YWN3 (P21/m, #11) by ML-r²SCAN => energy offset between the first and second valence bands 0.33 eV
WMo3B2 (Pc) by ML-r²SCAN => cohesive energy per atom 6.5 eV per atom
Sn3AsS4F3 (R3, #146) by ML-r²SCAN => ΘD 147 K
SrPdGa4 (Cmcm, #63) by ML-r²SCAN => interband part of Im ε(ω) at a photon energy of 0.75 eV 68
LiNbO3(11-20) [R3c]/GaN(11-20) [P63mc] interface by ML-r2SCAN+rVV10 => shortest interatomic distance across the interface 1.9 angstrom
Sc2MoO3(SeO3)3 (P-1, #2) by ML-r2SCAN+rVV10 => volume per atom 13 A^3/atom
Y3Pd3In2Zn (Ibam, #72) by ML-r²SCAN => square root of the mean-square Fermi velocity 4.1 ×10⁵ m/s
InGaSb2 (P-4m2, #115) by ML-r2SCAN+rVV10 => mh* (∥ c) 0.3 m0